Within ML-DFT (r2SCAN), ErPt2Si (space group Pnma) is found to have a bulk modulus of 168 GPa. Zr2Ni(110) [I4/mcm] deposited on carbon(0001) [P6_3/mmc] was studied in ML-r2SCAN+rVV10 (remark: this method failed a lab check), where its interface separation energy equals 1.5 J/m2. the nickel germanide (210)–nickel(001) interface was studied in ML-r2SCAN+rVV10 (remark: this method failed a lab check), where its work of interfacial separation per unit area equals 3.3 J/m2. The (10-12) surface of Cu13C3N12 (space group P-3m1) was studied in ML-DFT (r2SCAN), where its ionization energy equals 4.8 eV.